All values below are estimates from a machine-learned model of what the named method would give, not calculations or measurements. Some random noise has been added.

The surrogate DFT-HSE06 full dissociation energy (cost of separating the cluster into a vacancy and individual dopants, all neutral) for a single TeSe2V defect in diamond cubic Si (Fd-3m) is 7.9 eV.
According to surrogate DFT-r2SCAN, the interface segregation energy for the a-Ta$_{0.9}$Nb$_{0.1}$O$_{2.5}$/Si(001) interface with a single scandium interstitial (remark: an idealized interface; a learned potential made the glass) equals -4.33 eV.
Method: surrogate DFT-r2SCAN; property: work of separation (relaxed separated slabs minus the joined interface, per unit area, with the impurity on its preferred side); structure: an interface holding hydrogen at 5.1 atoms per nm² between TiN(001) and PtSi(011) (remark: not checked against measurements); value: 0.30 J/m^2.
Checked the surrogate r2SCAN+rVV10 interfacial work of separation (both surfaces relaxed, impurity retained by the one that binds it more strongly) for the Cu(111)/Y$_2$O$_3$(110) boundary decorated with 6.3 atoms/nm² of carbon (remark: this method failed a lab check: a work of adhesion's change between two substrates) and got 1.1 J/m^2.
Surrogate DFT-HSE06 | the silicon-on-Mo substitution and a single carbon atom replacing Mo on neighbouring sites in 1L MoS$_2$ | pair binding energy (energy of the isolated neutral defects minus that of the neutral pair) | 1.5 eV
The predicted E_bind (neutral defects, positive = bound) for Bi substituting for O next to Pt at an interstitial site in Hf1 O4 Si1 (No. 141), using surrogate DFT-HSE06, is about 6.00 eV.
The entry for the Bi_O–W_Sr center in antiferrodistortive strontium titanium trioxide records the surrogate DFT-HSE06 association energy for neutral pair from neutral constituents (positive = bound) as 5.1 eV.
In this work, the interfacial segregation energy (energy at the preferred interface site, taking the semiconductor interior as zero) for an interstitial tungsten atom at the buried interface of Ru-covered Ge(001) (remark: an idealized interface) at the surrogate DFT-r2SCAN level is -3.7 eV.
The E_bind (neutral defects, positive = bound) that surrogate DFT-HSE06 assigns to F substituting for Si complexed with interstitial Au in zinc-blende SiGe (F-43m, modeled as an ordered alloy) is about 2.9 eV.
Surrogate DFT-HSE06 pair binding energy for neutral pair from neutral constituents (energy released on pairing) for a complex of an interstitial palladium atom and an interstitial vanadium atom in 3C-SiC: 2.0 eV.
In this work, the segregation energy per dopant atom for indium occupying one Ge site at the interface that Ge(001) forms with Hf$_2$Si (CuAl2 type) (remark: an idealized interface) at the surrogate DFT-r2SCAN level is about -1.0 eV.
With exchange and correlation described by surrogate DFT-r2SCAN, the interface segregation energy (lowest-energy interface site minus semiconductor bulk site) for the sulfur-on-Si substitution at an interface site in the Mo$_3$Ga/Si(110) stack (remark: an idealized interface) is about -2.9 eV.
Using surrogate DFT-HSE06, we find that the binding energy (neutral pair from neutral constituents, > 0 is attractive) for the Hf-Zn pair (HfGa–ZnGa) in cubic gallium(III) arsenide is about 1.5 eV.
Here the film-substrate work of separation (including relaxation, with the impurity remaining on the surface where it is more stable) for the TiN(001)/Ti-terminated TiB$_2$(0001) interface after the addition of 1.4e15 boron atoms per square centimetre (remark: not checked against measurements) is given by surrogate DFT-r2SCAN as 2.1 J/m^2.
In the surrogate DFT-HSE06 description of a La-for-Ga substitution paired with a vanadium interstitial in wurtzite gallium nitride, the binding energy (positive if they attract) (between neutral defects) is 1.2 eV.
When silicon substituting for Ge sitting between the Ni$_2$Si film and the Ge(110) surface (remark: an idealized interface) is treated with surrogate DFT-r2SCAN, the solute segregation energy (energy with the dopant at its preferred interface site less that with it in the semiconductor) is -0.4 eV.
Based on surrogate DFT-HSE06, the binding energy (cost of moving the two defects far apart, all species neutral) for the nearest-neighbour configuration of one sulfur atom adsorbed on the sheet and an adsorbed chromium atom in 1L MoTe$_2$ is estimated at 0.9 eV.
